Estimates for ideal, clean interfaces

Task: estimate the ML-predicted r²SCAN+rVV10 result for a rhombohedral LiPb(01-12)/hexagonal ScB2(10-11) junction.
Answer: work of separation 1.67 J m-2